film of Cu3Ag on a-HfO2 / ML-r²SCAN (remark: a learned potential made the glass; this method failed a lab check) / EWF 4.0 eV